Crystal, Space group, Case, Theory, Remark, Result
amorphous Zr49Ni39P12, -, -, ML-r2SCAN, a learned potential made the glass, density 7.13 g/cm³
cubic Ni24RhSi7, Pm-3m, -, ML-r2SCAN, -, formation energy -0.37 eV/atom
tetragonal MgAlS2, P-4m2, (001) surface plane, ML-r2SCAN+rVV10, -, ionization potential 4.24 eV
monoclinic Gd4As4O11S, Cm, -, ML-r2SCAN+D4, -, static dielectric constant 13.5